Machine-learning estimates, not calculations

When the CaWO₄ (112) (I4₁/a)/Ag₂BaSnS₄ (001) (I222) interface is calculated with ML-estimated r2SCAN+rVV10, the work of interfacial separation is 0.8 J/m^2.

When the TmIn₃ (100) (Pm3̄m)/MgH₂ (100) (P4₂/mnm) interface is calculated with ML-estimated r2SCAN+rVV10 (remark: this method failed a lab check: work of separation), the work of interfacial separation is 1.05 J/m^2.

When the Yb (111) (Fm3̄m)/TaAs₂ (201̄) (C2/m) interface is calculated with ML-estimated r2SCAN+rVV10, the work of interfacial separation is 2.33 J/m^2.

When the CaCO₃ (101̄1) (R3̄c)/HfZrO₄ (102̄) (P2₁) [ferroelectric hafnia (210)] interface is calculated with ML-estimated r2SCAN+rVV10, the work of interfacial separation is 1.54 J/m^2.

We ran ML-estimated r2SCAN+rVV10 on the MgTi₂O₅ (110) (Cmcm)/Y₂Ti₂O₇ (100) (Fd3̄m) interface and found that its work of interfacial separation is 1.23 J/m^2.

When the CuTe (001) (Pmmn)/YGe₃ (010) (Cmcm) interface is calculated with ML-estimated r2SCAN+rVV10, the work of interfacial separation is 1.45 J/m^2.

When the TiN (100) (Fm3̄m)/GeSe (100) (Pnma) interface is calculated with ML-estimated r2SCAN+rVV10 (remark: this method failed a lab check: work of separation), the work of interfacial separation is 0.83 J/m^2.

When the Ti₂AlC (0001) (P6₃/mmc)/NbIr (101) (P4/mmm) interface is calculated with ML-estimated r2SCAN+rVV10, the work of interfacial separation is 4.76 J/m^2.

When the YSi₂ (101̄1) (P6/mmm)/Sr₂PdO₃ (101) (Immm) interface is calculated with ML-estimated r2SCAN+rVV10 (remark: this method failed a lab check: work of separation), the work of interfacial separation is 1.06 J/m^2.

We ran ML-estimated r2SCAN+rVV10 on the HfO₂ (001) (P4₂/nmc)/LaAsTe (001) (Pnma) interface and found that its work of interfacial separation is 0.87 J/m^2.

We ran ML-estimated r2SCAN+rVV10 on P63/mmc C(0001) on Fd-3m TiW(110) [bcc (110)] and found that its work of interfacial separation is 1.45 J/m^2.

We ran ML-estimated r2SCAN+rVV10 on the Sc₂S₃ (001) (Fddd)/Xe (110) (Fm3̄m) interface and found that its work of interfacial separation is 0.16 J/m^2.

When the CaTi₂O₄ (010) (Cmcm)/ZnSiN₂ (100) (Pna2₁) interface is calculated with ML-estimated r2SCAN+rVV10 (remark: this method failed a lab check: work of separation), the work of interfacial separation is 2.45 J/m^2.

We ran ML-estimated r2SCAN+rVV10 on the Sn (100) (I4₁/amd)/BP (110) (F4̄3m) interface (remark: this method failed a lab check: work of separation) and found that its work of interfacial separation is 1.32 J/m^2.

We ran ML-estimated r2SCAN+rVV10 on the BaWO₄ (001) (I4₁/a)/IrP₃ (100) (Im3̄) interface and found that its work of interfacial separation is 0.52 J/m^2.

When P-3m1 ZrTe2(0001) on Cmc21 Cs2Se3(110) is calculated with ML-estimated r2SCAN+rVV10 (remark: this method failed a lab check: work of separation), the work of interfacial separation is 0.28 J/m^2.

We ran ML-estimated r2SCAN+rVV10 on the MgCu₂ (110) (Fd3̄m)/YSi₂ (101̄0) (P6/mmm) interface and found that its work of interfacial separation is 2.75 J/m^2.

When the RuTe₂ (100) (Pa3̄)/C (110) (Fd3̄m) interface is calculated with ML-estimated r2SCAN+rVV10, the work of interfacial separation is 1.44 J/m^2.

When the K₂S (111) (Fm3̄m)/BaTe₃ (101) (P4̄2₁m) interface is calculated with ML-estimated r2SCAN+rVV10, the work of interfacial separation is 0.32 J/m^2.

We ran ML-estimated r2SCAN+rVV10 on Sc(0001) on Nb-ended Nb2AlC(0001) (211 MAX structure) (remark: this method has passed no lab check, and failed one on pairs that react) and found that its work of separation (WoS) is 4.01 J/m^2.

When the Ag (111) (Fm3̄m)/CoSn₂ (101) (I4/mcm) interface is calculated with ML-estimated r2SCAN+rVV10, the work of interfacial separation is 1.68 J/m^2.

When the TmIn₃ (110) (Pm3̄m)/BaSb₂O₆ (101̄1) (P3̄1m) interface is calculated with ML-estimated r2SCAN+rVV10 (remark: this method failed a lab check: work of separation), the work of interfacial separation is 2.16 J/m^2.

We ran ML-estimated r2SCAN+rVV10 on the ScPt₃ (100) (Pm3̄m)/Ni₃N (0001) (P6₃22) interface and found that its work of interfacial separation is 4.09 J/m^2.

When the interface between Ca (001) and baddeleyite-structured HfO₂ (001) is calculated with ML-estimated r2SCAN+rVV10 (remark: this method failed a lab check: a work of adhesion's change between two substrates), the work of separation (WoS) is 1.76 J/m^2.

We ran ML-estimated r2SCAN+rVV10 on the Ni₃Si (100) (Pm3̄m)/Pd (110) (Fm3̄m) interface and found that its work of interfacial separation is 4.18 J/m^2.

When the CaAgAs (0001) (P6̄2m)/RbHoS₂ (0001) (R3̄m) interface is calculated with ML-estimated r2SCAN+rVV10, the work of interfacial separation is 0.9 J/m^2.

When R-3m Bi(0001) on I4/mmm TiAl3(001) is calculated with ML-estimated r2SCAN+rVV10, the work of interfacial separation is 1.23 J/m^2.

When the TiSi (001) (Pnma)/NbPd₃ (101) (I4/mmm) interface is calculated with ML-estimated r2SCAN+rVV10, the work of interfacial separation is 3.9 J/m^2.

When the RuAl (100) (Pm3̄m)/ThSe₂ (101) (Pnma) interface is calculated with ML-estimated r2SCAN+rVV10 (remark: this method failed a lab check: work of separation), the work of interfacial separation is 2.85 J/m^2.

When the ThP (100) (Fm3̄m)/CuAl (112̄) (C2/m) interface is calculated with ML-estimated r2SCAN+rVV10, the work of interfacial separation is 1.77 J/m^2.

We ran ML-estimated r2SCAN+rVV10 on Fm-3m NiSi2(110) on Pm-3m Cu3Au(100) and found that its work of interfacial separation is 3.15 J/m^2.

When the 6H SiC (0001)B/MgCl₂ (0001) (P3̄m1) interface is calculated with ML-estimated r2SCAN+rVV10, the work of interfacial separation is 0.25 J/m^2.